Machine-learning estimates, not calculations

wurtzite GaN, P_Ga substitutional defect and interstitial C side by side | ML-predicted HSE06 | binding energy (positive if they attract) (P_Ga(+1) + C_i(-1) → P_Ga–C_i(0)) 2.84 eV
zinc-blende GaAs, complex of one F atom in place of a host As atom and an extra O atom between lattice sites at nearest-neighbour separation | ML-estimated HSE06 | neutral-state association energy 0.98 eV